Machine-learning estimates, not calculations

We ran ML-predicted r2SCAN+rVV10 on PtSi(100)/CsAu(100) (remark: this method failed a lab check: work of separation) and found that its work of separation per unit area is 1.29 J/m^2.